{"compound": "LiAc3Rh2O9", "space_group": "R-3m, no. 166", "method": "ML-r2SCAN+U", "resistivity times mean free path along worst axis [×10⁻¹⁶ Ω m²]": 173}
{"compound": "Ni3Pt4Ga2", "space_group": "C2/m, no. 12", "method": "ML-r2SCAN", "resistivity times mean free path along worst axis [×10⁻¹⁶ Ω m²]": 15.0}
{"compound": "NiIrCu", "space_group": "Cmcm, no. 63", "method": "ML-r2SCAN", "resistivity times mean free path along worst axis [×10⁻¹⁶ Ω m²]": 13.8}
{"compound": "Ni9V3C", "space_group": "P4/mmm, no. 123", "method": "ML-r2SCAN", "resistivity times mean free path along worst axis [×10⁻¹⁶ Ω m²]": 24.2}
{"compound": "Rh4Co3Ni", "space_group": "P4/mmm, no. 123", "method": "ML-r2SCAN", "resistivity times mean free path along worst axis [×10⁻¹⁶ Ω m²]": 9.0}
{"compound": "Zr2VNi3Bi4", "space_group": "P4mm, no. 99", "method": "ML-r2SCAN", "resistivity times mean free path along worst axis [×10⁻¹⁶ Ω m²]": 85}
{"compound": "Mg2Sc3Ag4In", "space_group": "P-4m2, no. 115", "method": "ML-r2SCAN", "resistivity times mean free path along worst axis [×10⁻¹⁶ Ω m²]": 22.0}
{"compound": "Ni2MnPt3", "space_group": "P4/mmm, no. 123", "method": "ML-r2SCAN", "resistivity times mean free path along worst axis [×10⁻¹⁶ Ω m²]": 12.9}
{"compound": "Ti3Zr", "space_group": "Pmm2", "method": "ML-r2SCAN", "resistivity times mean free path along worst axis [×10⁻¹⁶ Ω m²]": 16.3}
{"compound": "Y6Mg5Pd", "space_group": "Cmmm, no. 65", "method": "ML-r2SCAN", "resistivity times mean free path along worst axis [×10⁻¹⁶ Ω m²]": 23.7}
{"compound": "FeAg9Si2", "space_group": "P4/mmm, no. 123", "method": "ML-r2SCAN", "resistivity times mean free path along worst axis [×10⁻¹⁶ Ω m²]": 20.3}
{"compound": "SrMgZn2P", "space_group": "Imm2, no. 44", "method": "ML-r2SCAN", "resistivity times mean free path along worst axis [×10⁻¹⁶ Ω m²]": 57}
{"compound": "Ca5MgGa12Pt5Au6", "space_group": "I-42m, no. 121", "method": "ML-r2SCAN", "resistivity times mean free path along worst axis [×10⁻¹⁶ Ω m²]": 27.5}
{"compound": "In5Ni2Si", "space_group": "I4/mcm, no. 140", "method": "ML-r2SCAN", "resistivity times mean free path along worst axis [×10⁻¹⁶ Ω m²]": 17.9}
{"compound": "Zr3NbRh2Al3", "space_group": "P-62m, no. 189", "method": "ML-r2SCAN", "resistivity times mean free path along worst axis [×10⁻¹⁶ Ω m²]": 29.7}
{"compound": "Ca5SiIn4", "space_group": "P312, no. 149", "method": "ML-r2SCAN", "resistivity times mean free path along worst axis [×10⁻¹⁶ Ω m²]": 41.0}
{"compound": "ScRh5La4", "space_group": "P4/mmm, no. 123", "method": "ML-r2SCAN", "resistivity times mean free path along worst axis [×10⁻¹⁶ Ω m²]": 25.1}
{"compound": "Pt8CuGa2", "space_group": "C2/m, no. 12", "method": "ML-r2SCAN", "resistivity times mean free path along worst axis [×10⁻¹⁶ Ω m²]": 16.5}
{"compound": "VPd5Pt6", "space_group": "Cmmm, no. 65", "method": "ML-r2SCAN", "resistivity times mean free path along worst axis [×10⁻¹⁶ Ω m²]": 10.2}
{"compound": "CaSi2Sb2", "space_group": "Cmcm, no. 63", "method": "ML-r2SCAN+rVV10", "resistivity times mean free path along worst axis [×10⁻¹⁶ Ω m²]": 159}
{"compound": "Zr6Zn6Ni4AgPt2", "space_group": "I4/mmm", "method": "ML-r2SCAN", "resistivity times mean free path along worst axis [×10⁻¹⁶ Ω m²]": 42.9}
{"compound": "Pd6GeSb", "space_group": "Pmm2", "method": "ML-r2SCAN", "resistivity times mean free path along worst axis [×10⁻¹⁶ Ω m²]": 18.6}
{"compound": "FeW4S8", "space_group": "C2/m", "method": "ML-r2SCAN+rVV10", "resistivity times mean free path along worst axis [×10⁻¹⁶ Ω m²]": 238}
{"compound": "FeCuSn", "space_group": "P4/nmm, no. 129", "method": "ML-r2SCAN", "resistivity times mean free path along worst axis [×10⁻¹⁶ Ω m²]": 14.6}
{"compound": "CuPd14Sn", "space_group": "P4/mmm, no. 123", "method": "ML-r2SCAN", "resistivity times mean free path along worst axis [×10⁻¹⁶ Ω m²]": 10.7}
{"compound": "V2Ni6Ir", "space_group": "C2/m, no. 12", "method": "ML-r2SCAN", "resistivity times mean free path along worst axis [×10⁻¹⁶ Ω m²]": 15.8}
{"compound": "Au3InMg3", "space_group": "R-3, no. 148", "method": "ML-r2SCAN", "resistivity times mean free path along worst axis [×10⁻¹⁶ Ω m²]": 19.0}
{"compound": "Sr2Cu4Ga3P", "space_group": "P-4m2, no. 115", "method": "ML-r2SCAN", "resistivity times mean free path along worst axis [×10⁻¹⁶ Ω m²]": 45.4}
{"compound": "Mg3Zr21InNi13", "space_group": "Imm2", "method": "ML-r2SCAN", "resistivity times mean free path along worst axis [×10⁻¹⁶ Ω m²]": 48.4}
{"compound": "PdNbSe2", "space_group": "P-6m2, no. 187", "method": "ML-r2SCAN", "resistivity times mean free path along worst axis [×10⁻¹⁶ Ω m²]": 24.0}
{"compound": "La3Ir3Ga8", "space_group": "Immm", "method": "ML-r2SCAN", "resistivity times mean free path along worst axis [×10⁻¹⁶ Ω m²]": 34.4}
{"compound": "In3B2Pd8Ru", "space_group": "Cmcm, no. 63", "method": "ML-r2SCAN", "resistivity times mean free path along worst axis [×10⁻¹⁶ Ω m²]": 26.6}